Estimates, from a fitted model

Columns: ML-estimated mean atomic volume [Å³]; ML-estimated bulk modulus K [GPa]; ML-estimated total thermal conductivity [W/m·K]; ML-estimated temperature of fusion [K]; ML-estimated formation energy [eV/atom]
Ca3ZnPtO6 | 12.22 140 1.8 1877 -2.36
ScGa(BO3)2 | 9.22 180 12 1598 -2.92
Cu3Ge4PbO12 | 11.08 130 4.1 1398 -1.53
H2CBrCl | 17.57 8 1.3 236 -0.22
VCrWO7 | 13.87 77 3.0 1512 -2.27
Na3SiO3(CsH2) | 15.87 28 1.1 791 -1.57
BaFe2As2O7F2 (#59) | 13.76 68 1.7 1244 -2.11
SmCoSe3 | 20.7 74 1.3 1389 -1.21
Sr6Y2Hf4O17 | 14.35 140 2.5 2726 -3.66
NaCoMoHO5 | 12.11 58 1.9 1044 -1.73
AuSe3Br | 26.8 20 0.74 565 -0.07
ZrPIr | 15.27 220 7.1 2340 -1.28
In6Br10Ni | 31.2 18 0.57 606 -0.88
Tb4S3N2 | 21.4 78 3.1 2043 -2.20
sodium hexafluoroindate | 13.57 42 2.8 1207 -2.94
SmNaW2O8 | 12.97 110 2.5 1521 -2.68
CoV2H8O10 | 9.40 40 1.8 673 -1.47
Bi5Ti2YS5O7 | 17.32 73 1.0 1307 -1.71
SnB5H11C3 | 10.32 15 3.0 484 -0.16
Cd0.25Mg0.75CuF4 | 11.59 78 2.7 1176 -2.69
Na2ReH9 | 9.89 21 2.4 580 -0.18
H8CoC4S2Cl2 | 12.39 12 1.9 399 -0.21
Ba4Sm4Zn3SnO15 | 14.94 120 1.4 1850 -2.98
Fe1.01Se0.5S0.5 | 17.65 41 4.7 1279 -0.45
Rb2SrN12 | 16.83 24 1.3 678 -0.02
Rb2S4HgAs (#31) | 28.8 21 0.55 883 -0.77
Li2Mg3Cd2F12 | 11.67 71 2.6 1207 -3.25
Ba2Sb2O7 | 14.68 130 3.0 1830 -2.40
CsTa3(TiO6)2 | 14.06 120 2.1 1877 -3.10
SnNi2 | 13.53 160 30 1326 -0.23
Sm2PbCu2 | 22.4 69 14 1306 -0.46
PtB5N3H9Cl2 (Pca21) | 11.14 19 2.7 529 -0.56